Estimates for ideal, clean interfaces

Cmce Bi2TeO6(010) on I-4 Cu2ZnSnS4(001) was studied in surrogate r2SCAN+rVV10, where its work of interfacial separation equals 1.1 J m-2.
a hexagonal ThIr5 (0001)/cubic magnesium germanide (111) junction was studied in surrogate r2SCAN+rVV10 (remark: this method failed a lab check: work of separation), where its work of interfacial separation equals 3.4 J m-2.
a tetragonal tin dioxide (110)/tetragonal silver indium telluride (001) junction was studied in surrogate r2SCAN+rVV10, where its work of interfacial separation equals 1.1 J m-2.
a tetragonal V3B2 (100)/cubic HoTl (100) junction was studied in surrogate r2SCAN+rVV10, where its work of interfacial separation equals 3.8 J m-2.
Within surrogate r2SCAN+rVV10, an orthorhombic tungsten ditelluride (001)/monoclinic HgCdO2 (100) junction (remark: this method failed a lab check: work of separation) is found to have a work of interfacial separation of 0.4 J m-2.
Within surrogate r2SCAN+rVV10, a cubic cobalt (100)/tetragonal Hf3Si2 (100) junction is found to have a work of interfacial separation of 4.3 J m-2.
Within surrogate r2SCAN+rVV10, I4/mmm TiAl3(001) on P4/nmm CuMnAs(001) is found to have a work of interfacial separation of 4.3 J m-2.
beryllium (0001) bonded to ruthenium diboride-type osmium diboride (110) was studied in surrogate r2SCAN+rVV10 (remark: this method has passed no lab check, and failed one on pairs that react), where its work of separation (WoS) equals 3.9 J m-2.